# Properties predicted by machine learning for real and hypothetical materials (not calculations)

Crystal & Space group & Functional & Result \\
\hline
orthorhombic Ta-Co-Ni-Rh compound TaCoNiRh & Pmmm, #47 & ML-r²SCAN & elastic stiffness C13 186 GPa \\
cubic La-Rh-In compound La₈RhIn₃ & P4₃32, #212 & ML-r²SCAN & imaginary permittivity ε″ at 633 nm 21.4 \\
tetragonal cesium copper oxide (Cs₂CuO₂) & I4/mmm, #139 & ML-r2SCAN+rVV10 & volume per atom 24.9 Å3/atom \\
cubic Ni-Pd-Pt compound Ni₃₅Pd₃Pt₂ & Fm3̄m, #225 & ML-r²SCAN & Young's modulus (Y) 245 GPa \\